Machine-learning estimates for possibly hypothetical materials (not first-principles results)

Within ML-r²SCAN+rVV10, the (111) face of potassium selenide (K2Se) [Fm-3m, #225] is found to have a surface formation energy of 0.23 J/m^2.